Neural-network predictions for real and hypothetical materials

formula; symmetry; case; method; result
Cu3Ga2VO6; C2/m, no. 12; -; ML-HSE06; high-frequency relative permittivity 5.02
SnSe monolayer on a NiSi2(110) electrode; -; -; ML-r2SCAN+rVV10; unrelaxed separation energy per unit area 0.68 J m⁻²
MgCdSe2; Pmn21; -; ML-r2SCAN and r2SCAN+rVV10; static k value 8.1
VMoPt2; Cmmm, no. 65; interchange of one V atom and one Pt atom, charge: 0; ML-r2SCAN; formation energy of a close antisite pair 0.92 eV